Values estimated by a neural network for possibly hypothetical materials (not calculations).

Within ML-r2SCAN+U, tetragonal Cr3GeAsAu2O10 in No. 141 is found to have a largest spin magnetic moment in an atom-centered sphere of 2.49 Bohr magnetons.
tetragonal GeAgF4 in No. 140 was studied in ML-r2SCAN shifted to the HSE06 gap, where its ordinary refractive index at 589 nm equals 1.75.
Within ML-r²SCAN, cubic WZnCa2O6 in No. 225 is found to have a rate of change of the band gap with pressure of -19 meV/GPa.
Within ML-r2SCAN + spin-orbit coupling, orthorhombic PbTlF4Br in No. 60 is found to have a SOC-corrected r2SCAN band gap of 2.19 eV.
monoclinic RbNbP2O8 in No. 12 was studied in ML-r²SCAN, where its density of states effective mass for electrons equals 3.6 m₀.
Within ML-r2SCAN+rVV10, a film of NbAs(001) on FeAl6(001) is found to have a shortest film–substrate distance of 2.53 Å.
Within ML-r²SCAN, monoclinic CaPRuWC in No. 12 is found to have an optical absorption per unit volume of a small spherical particle in water between 700 and 1350 nm of 5.55 μm²/μm³.
hexagonal ReHfSi in No. 189 was studied in ML-r²SCAN, where its modulus of hydrostatic compression equals 235 GPa.
Within ML-r²SCAN, monoclinic ordered Si0.1Ge0.9O2 in No. 12 is found to have a F_vib(200 K) of 80.4 meV per atom.
Within ML-r2SCAN+U shifted to the HSE06 gap, orthorhombic AlInCo2O6 in No. 19 is found to have a theoretical maximum power conversion efficiency of a 0.5 μm thick solar cell from direct absorption of 0.3 %.
Within ML-r2SCAN+rVV10, Fm-3m Co2MnSn(100) on Pnma Pd3B(110) is found to have a V_CPD of -0.55 eV.
triclinic CrHoNa2Te2P2Se6 in No. 2 was studied in ML-r2SCAN+rVV10 shifted to the HSE06 gap, where its theoretical maximum power conversion efficiency of a 0.5 μm thick solar cell from direct absorption equals 22.2 %.